Li3Mn2TaO6 [Fddd]; ML-r2SCAN+U and HSE06; low-frequency dielectric constant: 27.1
ZnFe2(P2O7)2 [P-1]; ML-r2SCAN+U and HSE06; low-frequency dielectric constant: 9.7
Ca₂BaGe₈CN₁₀O [C2]; ML-r2SCAN meta-GGA; low-frequency dielectric constant: 14.3
K2Zr2O5 [Pnna]; ML-PBE0; low-frequency dielectric constant: 15.6
ZrCa₂F₈ [P1̄]; ML-r2SCAN and HSE06; low-frequency dielectric constant: 9.1
In2Nb4O11 [C2]; ML-r2SCAN meta-GGA; low-frequency dielectric constant: 80
In₂SiTe₅ [P2₁]; ML-HSE06 hybrid DFT; low-frequency dielectric constant: 11.3
ScAgSrSeS₂ [Cmcm]; ML-r2SCAN meta-GGA; low-frequency dielectric constant: 23.8
InZnAsTe [Cc]; ML-r2SCAN and r2SCAN+rVV10; low-frequency dielectric constant: 13.1
ScCsP₂Se₆ [Cm]; ML-r2SCAN and r2SCAN+rVV10; low-frequency dielectric constant: 8.3
BeLuKS₃ [P1]; ML-r2SCAN and r2SCAN+rVV10; low-frequency dielectric constant: 10.0
Li₂SiTe₃ [Cmmm]; ML-r2SCAN and r2SCAN+rVV10; low-frequency dielectric constant: 12.9
Rb₂ZnCr₄O₁₄·2H₂O [P1̄]; ML-r2SCAN meta-GGA; low-frequency dielectric constant: 6.20
HfAgLiCl₆ [P3̄1c]; ML-r2SCAN+rVV10; low-frequency dielectric constant: 7.9
CPS [P6̄m2]; ML-r2SCAN meta-GGA; low-frequency dielectric constant: 6.6
Pd₂CoRb₂Cs₄F₁₂ [P1̄]; ML-r2SCAN meta-GGA; low-frequency dielectric constant: 6.8
NbSn₃B₃O₁₃ [Fmmm]; ML-r2SCAN meta-GGA; low-frequency dielectric constant: 14.1
F₂SeBr₄ [I4/mmm]; ML-HSEsol; low-frequency dielectric constant: 17.9
CoLa₂SrO₆ [P2₁/c]; ML-r2SCAN+U and HSE06; low-frequency dielectric constant: 21.9
NbFr₂OCl₅ [I4mm]; ML-r2SCAN meta-GGA; low-frequency dielectric constant: 6.36
Cd2MnO4 [Cmmm]; ML-r2SCAN+U and HSE06; low-frequency dielectric constant: 12.5
indium antimonate (InSbO₄) [Cmmm]; ML-r2SCAN meta-GGA; low-frequency dielectric constant: 11.1
gamma0-lithium zinc silicate; ML-HSE06 hybrid DFT; low-frequency dielectric constant: 6.43
NaSr6LiSb2O12 [P4/nmm]; ML-r2SCAN meta-GGA; low-frequency dielectric constant: 16.7